At the ML-r2SCAN+rVV10 level, a hexagonal V₂AlC(0001)/hexagonal Hf₂S(0001) stack, coincidence cell 3 shows a contact potential of 0.3 eV.

At the ML-r²SCAN level, tetragonal SbRhPt₆ (space group P4/mmm, no. 123) shows a states at Fermi level with spin-orbit coupling of 1.0 per eV per atom.

According to ML-r²SCAN, Ta4CoSi (space group I422) has a reflectance (dip in reflectance) of 49 %.

According to ML-r²SCAN, monoclinic Mn₂Ca₂O₂TeS (space group Cm, no. 8) has a mean field temperature of 573 K.